Machine-learning estimates, not calculations

{"formula": "P42/mnm IrO2(100) on P4/mbm Nb3B2(110)", "xc": "ML-estimated r2SCAN+rVV10", "ideal work of separation [J/m²]": 5.69}
{"formula": "P-31m Ta2N(10-10)/R3m MoS2(0001) interface", "xc": "ML-estimated r2SCAN+rVV10", "remark": "this method failed a lab check: work of separation", "ideal work of separation [J/m²]": 1.36}